# ML estimates for known or invented materials (not calculations)

gold in tantalum at 600 K by ML-r²SCAN => free energy of solute segregation to grain boundaries -0.55 eV
tantalum in aluminum at 800 K by ML-r²SCAN => free energy of solute segregation to grain boundaries -0.31 eV
In in hcp Co at 400 K by ML-r²SCAN => free energy of solute segregation to grain boundaries -0.60 eV
tantalum in nickel at 500 K by ML-r²SCAN => free energy of solute segregation to grain boundaries -0.52 eV
ruthenium in nickel at 900 K by ML-r²SCAN => free energy of solute segregation to grain boundaries -0.23 eV
Al in Ta at 400 K by ML-r²SCAN => free energy of solute segregation to grain boundaries -0.58 eV
beryllium in copper at 900 K by ML-r²SCAN => free energy of solute segregation to grain boundaries -0.39 eV
oxygen in palladium at 600 K by ML-r²SCAN => free energy of solute segregation to grain boundaries -0.55 eV
strontium in nickel at 700 K by ML-r²SCAN => free energy of solute segregation to grain boundaries -2.18 eV
phosphorus in cobalt at 500 K by ML-r²SCAN => free energy of solute segregation to grain boundaries -0.89 eV
gold in copper at 500 K by ML-r²SCAN => free energy of solute segregation to grain boundaries -0.33 eV
beryllium in nickel at 550 K by ML-r²SCAN => free energy of solute segregation to grain boundaries -0.39 eV
sodium in gold at 700 K by ML-r²SCAN => free energy of solute segregation to grain boundaries -0.23 eV
magnesium in silver at 600 K by ML-r²SCAN => free energy of solute segregation to grain boundaries -0.14 eV
Ge in Cu at 550 K by ML-r²SCAN => free energy of solute segregation to grain boundaries -0.39 eV
silicon in cobalt at 600 K by ML-r²SCAN => free energy of solute segregation to grain boundaries -0.29 eV
lanthanum in aluminum at 800 K by ML-r²SCAN => free energy of solute segregation to grain boundaries -1.79 eV
gold in copper at 650 K by ML-r²SCAN => free energy of solute segregation to grain boundaries -0.33 eV
Sn in Ti at 400 K by ML-r²SCAN => free energy of solute segregation to grain boundaries -0.24 eV
phosphorus in aluminum at 550 K by ML-r²SCAN => free energy of solute segregation to grain boundaries -0.59 eV
strontium in silver at 650 K by ML-r²SCAN => free energy of solute segregation to grain boundaries -0.89 eV
phosphorus in platinum at 500 K by ML-r²SCAN => free energy of solute segregation to grain boundaries -1.46 eV
tantalum in nickel at 700 K by ML-r²SCAN => free energy of solute segregation to grain boundaries -0.51 eV
Te in Pt at 650 K by ML-r²SCAN => free energy of solute segregation to grain boundaries -0.74 eV
strontium in platinum at 750 K by ML-r²SCAN => free energy of solute segregation to grain boundaries -1.47 eV
scandium in palladium at 550 K by ML-r²SCAN => free energy of solute segregation to grain boundaries -0.08 eV
beryllium in platinum at 900 K by ML-r²SCAN => free energy of solute segregation to grain boundaries -0.36 eV
vanadium in hexagonal close-packed cobalt at 600 K by ML-r²SCAN => free energy of solute segregation to grain boundaries -0.16 eV
niobium in cobalt at 550 K by ML-r²SCAN => free energy of solute segregation to grain boundaries -0.55 eV
Tc in Au at 400 K by ML-r²SCAN => free energy of solute segregation to grain boundaries -0.12 eV
sulfur in nickel at 400 K by ML-r²SCAN => free energy of solute segregation to grain boundaries -1.29 eV